A fitted model's guesses for real and hypothetical materials.

With ML-DFT (r2SCAN), we obtain for orthorhombic Ca2AlZn2 in Ama2, orthorhombic a bulk modulus K of 44.6 GPa.
Calculations on CaMgSn2S6 in P21/m with ML-r2SCAN+rVV10 yield a bulk modulus K of 52 GPa.